ML estimates for known or invented materials (not simulated directly):

ML-r²SCAN + SOC run on K₂RbLa₃TlO₇ (Ima2) finished: conduction spin splitting = 0 meV